Surrogate-model predictions

When the P_Ga-Sb_Ga pair in monoclinic Ga2O3 is calculated with ML-HSE06 (remark: shallow levels aren't counted), the energy of the +2/0 transition below the conduction band bottom is 0.52 eV.